Machine-learning estimates, not calculations

Crystal  Space group  System  Functional  Remark  Result
Hf0.5Zr0.5O2 in hafnia's polar orthorhombic form, with Hf and Zr in alternate (001) planes  -  one Ta atom in place of a host Hf atom directly beside the Cu_i defect  ML-predicted HSE06  shallow levels aren't counted  +3/+2 level, VBM-referenced 2.1 eV
diamond-cubic Ge  Fd-3m  Zn_Ge-C_i complex  ML-estimated HSE06  -  energy lowering upon pairing, Zn_Ge(-2) + C_i(+1) + h⁺ → Zn_Ge–C_i(0) 1.38 eV
bixbyite In2O3  -  Si in place of one In atom next to Si on the O site  estimated HSE06  -  binding energy for Si_In(+1) + Si_O(+6) → Si_In–Si_O(+7) -0.07 eV
Cu2O  -  As in interstitial configuration in the +5 charge state, cuprite  ML-predicted r2SCAN  -  migration enthalpy 1.28 eV